Neural-network predictions for known or invented materials (not first-principles results)

ML-r2SCAN run on GaNb4C2Sb (No. 187) finished: interband ε2 (1.5 eV) = 27.5
ML-r²SCAN+rVV10 run on amorphous Zr19.6Hf11.5B2.7O66.2 (remark: a learned potential made the glass) finished: mean coordination of the cations = 6.31
ML-r2SCAN run on MnZrSb2 (No. 164) finished: permittivity at 633 nm (ε1) = 3.1
ML-r²SCAN and PBEsol+U run on stannite SnCoAg2S4 finished: largest shear thickness coupling k2 = 1.7 %
ML-r2SCAN run on Mg9Y2Ba (No. 166) finished: plasmonic quality −ε1/ε2 at 633 nm = 0.43
ML-r2SCAN run on Ir3GaV2 (No. 115) finished: resistivity times mean free path = 12.4 ×10⁻¹⁶ Ω m²
ML-r²SCAN+SOC run on ScNbAs2O12Cr (No. 9) finished: r2SCAN gap with the coupling = 2.08 eV
ML-r²SCAN+rVV10 run on Ga3AgP2Te2 (No. 115) finished: estimated least direct gap slope with log volume = -3.65 eV
ML-r2SCAN run on RuNiNbSi (No. 119) finished: absorption of a small sphere in water (700 to 1350 nm) = 2.93 μm²/μm³
ML-r²SCAN with HSE06 band edges run on PdBi2 on β-Ga2O3(100) (remark: this method failed a lab check) finished: hole barrier = 3.70 eV
ML-r2SCAN run on Mg4YLa3 (No. 123) finished: elastic constant (C11) = 48 GPa
ML-r2SCAN run on NiFeMgP2 (No. 119) finished: transverse sound speed = 3.64 km/s
ML-r2SCAN run on Rh6Pt5Os12Co8Ta3 (No. 10) finished: transverse sound speed = 2.97 km/s
ML-r²SCAN+rVV10 run on La4AsSe2 (No. 180) finished: universal anisotropy index = 0.29
ML-r2SCAN run on C5H13N3O3 (P-1) finished: hole polaron binding = 305 meV
ML-r²SCAN+rVV10 run on Sb(0001) deposited on B-terminated Ta2B(001) (remark: this method failed a lab check) finished: contact angle = 0 degrees
ML-r2SCAN run on RuAuK2H6 (No. 164) finished: hole mass (in the ab plane) = 9.0 m_e
ML-r2SCAN run on CrDyGeO5 (No. 55) (remark: 4f levels left out) finished: r2SCAN gap without the coupling = 2.85 eV
ML-r2SCAN run on AlGaPt4Y2 (No. 164) finished: resistivity times mean free path = 13.6 ×10⁻¹⁶ Ω m²
ML-r2SCAN run on Ir3ZrMg2 (No. 164) finished: wavelength (dip in reflectance) = 454 nm
ML-r2SCAN run on MgAu7 (No. 12) finished: interband ε2 (2 eV) = 2.95
ML-r2SCAN run on In2GaYO6 (No. 146) finished: electron polaron mass = 0.368 m_e
ML-r²SCAN shifted to the HSE06 gap run on IrAgF6 (No. 119) finished: onset of direct absorption at 10 per μm = 2.37 eV
ML-r2SCAN run on YGa8Zn4 (R-3) (remark: probably metallic, and in good metals electrons carry most of the heat) finished: minimum lattice thermal conductivity = 0.581 W/(m K)
ML-r²SCAN+U+rVV10 run on FeTl15Mn7K7Br46 (No. 2) finished: estimated least direct gap = 1.32 eV
ML-r2SCAN run on BaNaF4 (112) (No. 140) finished: filled surface states above valence top = 0.215 eV
ML-HSE06 run on AlZnPS (No. 20) finished: electronic polarisability = 11.8 Å³ per formula unit
ML-r2SCAN run on Ca2Mg6MnCo3Cu3 (P1) finished: Young's modulus = 71 GPa
ML-r²SCAN+rVV10 with HSE06 band edges run on TiCrAgS4 (No. 10), v_S defect, in the growth that favours it most (remark: further charges may be stable) finished: formation energy with Fermi level at valence band top (charge +2) = 0.73 eV
ML-r2SCAN run on Rh4InMg2Na (No. 6) finished: hydrostatic bulk modulus = 108 GPa
ML-r²SCAN+U+rVV10 run on ZrCrMnO7 (No. 147) finished: lead of parallel spins over the best other order = 0 meV per magnetic atom
ML-r²SCAN+rVV10 shifted to the HSE06 gap run on Sn2CaLi2Se4 (No. 12) finished: refractive index at long wavelengths = 2.99